Machine-learning estimates, not calculations

Compound; Symmetry; System; Functional; Result
diamond-cubic germanium; Fd-3m; substitutional sulfur atom next to potassium at an interstitial site (S_Ge–K_i); ML-estimated hybrid DFT (HSE06); complex binding energy (energy cost of separating the pair) for neutral defects 0.7 eV
4H-silicon carbide; P63mc; gallium-on-silicon substitution next to a vanadium-on-silicon substitution; ML-predicted hybrid DFT (HSE06); complex binding energy (energy cost of separating the pair) for Ga_Si (q = -1) + vanadium_Si (q = 0) → (Ga_Si-vanadium_Si) (q = -1) 0.13 eV
hexagonal gallium(III) nitride; -; hafnium-on-gallium substitution next to fluorine at an interstitial site (Hf_Ga–F_i); ML-predicted hybrid DFT (HSE06); complex binding energy (energy cost of separating the pair) for Hf_Ga (q = +1) + F_i (q = -1) → (Hf_Ga-F_i) (q = 0) 1.03 eV
beta-silicon nitride; -; carbon-on-nitrogen substitution next to a lutetium-on-silicon substitution (C_N–Lu_Si); surrogate hybrid DFT (HSE06); complex binding energy (energy cost of separating the pair) for neutral defects 1.18 eV